Learned estimates of DFT results for materials that may not exist (not first-principles results):

ML-r²SCAN gives KNaMg2P2 (P2/m) a r2SCAN electronic dielectric constant of 5.63. ML-r²SCAN gives Cr2Te3S7 (P21/m) a r2SCAN electronic dielectric constant of 11.8. ML-HSE gives Ra2SiO4 (C2/m) an electronic contribution to the dielectric constant of 3.13. ML-r2SCAN+U and HSE06 predicts that CrScBi₂O₆ (P2₁/c) has an electronic contribution to the dielectric constant of 6.04. ML-HSE06, on the structure from r2SCAN gives Ca6CoVN6 (C2) a high-frequency dielectric constant (HSE06) of 6.08. ML-r²SCAN predicts that Ca₃Si₂As₅P₆ (C2/c) has a r2SCAN electronic dielectric constant of 9.4. ML-HSE gives Fe₂Li₄P₂HO₁₀ (P-1) an electronic contribution to the dielectric constant of 2.87. ML-B3LYP gives Cu₄Zr₃Hf₄O₁₉ (C2/c) an electronic contribution to the dielectric constant of 5.90. ML-r²SCAN predicts that TiK₂Se₃ (Cmc2₁) has a r2SCAN electronic dielectric constant of 4.97. ML-r²SCAN predicts that tetragonal ZrF₄ has an electronic contribution to the dielectric constant of 2.77. ML-r²SCAN predicts that BiSrBrCl₄ (Pnma) has a r2SCAN electronic dielectric constant of 3.48. ML-HSE gives AlGaAs₂Rh₄S₁₄ (P222) an electronic contribution to the dielectric constant of 7.98. ML-HSE predicts that In₅Tb₃S₁₂ (P2₁/m) has an electronic contribution to the dielectric constant of 6.75. ML-HSE predicts that Zn₂CdMg₂S₅ (I-4m2) has an electronic contribution to the dielectric constant of 4.54. ML-r²SCAN gives BeYKF₆ (P2₁/m) an electronic contribution to the dielectric constant of 2.10. ML-HSE06, on the structure from r2SCAN+U+rVV10 predicts that FeSb₃O₆ (Ia-3) has an electronic contribution to the dielectric constant of 5.30. ML-r²SCAN predicts that NiKI (Cmcm) has a r2SCAN electronic dielectric constant of 6.19. ML-r²SCAN predicts that BeZn₂MgS₄ (Pc) has a r2SCAN electronic dielectric constant of 4.85. ML-HSE predicts that TaCu₂AgS₄ (I-42m) has an electronic contribution to the dielectric constant of 6.10. ML-r²SCAN gives Ag3PS4 (Pmn21) a r2SCAN electronic dielectric constant of 6.38. ML-HSE gives ordered Cs₀.₇₅Li₀.₂₅F (C2/m) an electronic contribution to the dielectric constant of 2.21. ML-r²SCAN gives ZnBaP₂O₇ (P2₁/c) an electronic contribution to the dielectric constant of 2.75. ML-r²SCAN predicts that Cu₄Ra₈Po₃TeO₂₄ (Cc) has a r2SCAN electronic dielectric constant of 6.10. ML-r2SCAN+U and HSE06 predicts that Au₂CoF₈ (P2₁/c) has an electronic contribution to the dielectric constant of 2.82.